Estimates from a network trained on simulations for possibly hypothetical materials (not calculations).

With ML-DFT (r2SCAN), we obtain for Sc3AgN in Imma a room-temperature resistivity of 72 μΩ-cm. Calculations on La4O3Sc10 in No. 229 with ML-DFT-PBEsol yield a room-temperature resistivity of 149 μΩ-cm. Calculations on BaSc2As2Pd3 in P-3 with ML-DFT (r2SCAN) yield a room-temperature resistivity of 57 μΩ-cm. Calculations on Hf6InN4 in No. 63 with ML-DFT (r2SCAN) yield a room-temperature resistivity of 57 μΩ-cm. Calculations on Au2Sb2Y in No. 139 with ML-PBEsol+SOC yield a room-temperature resistivity of 43.0 μΩ-cm. Calculations on Ge2LuRh2 in No. 139 with ML-DFT (r2SCAN) yield a room-temperature resistivity of 26.4 μΩ-cm. With ML-DFT-PBEsol, we obtain for PtCu in R-3m a room-temperature resistivity of 3.48 μΩ-cm. Calculations on AlAs6Li in No. 225 with ML-DFT (r2SCAN) yield a room-temperature resistivity of 47 μΩ-cm. Calculations on CaCu13 in Fm-3c with ML-DFT (r2SCAN) yield a room-temperature resistivity of 5.0 μΩ-cm. With ML-DFT (r2SCAN), we obtain for B2Cu2Pr in No. 127 a room-temperature resistivity of 30.9 μΩ-cm. Calculations on MgSiTh in No. 189 with ML-PBEsol+SOC yield a room-temperature resistivity of 75 μΩ-cm. Calculations on AuDySn in No. 189 with ML-DFT (r2SCAN) yield a room-temperature resistivity of 52 μΩ-cm.